Estimates, from a fitted model

ML-estimated static permittivity:
InZrNbO₆: 27.1
LaCa₃Nb₃O₁₂: 34.1
TaZrAlO₆: 23.5
Na₀.₉Li₀.₁ClO₃: 5.5
LiBrO₃ (P2₁3): 6.6
SnC: 12.7
MgSe₈Ta₂Zr (P2/c): 32.1
FeY₂S₄: 11.9
BiLaO₃: 36.0
Sr₀.₈Ca₀.₂HfO₃: 28.7
DyHfTaO6: 23.1
ScAlB2O6: 10.3
CaMg₃Ti₄S₁₂: 45.9
LaBa2TaO6: 39.7
Tl₃Sb₅Se₉: 71
SmTiNbS₆ (Pnma): 37.5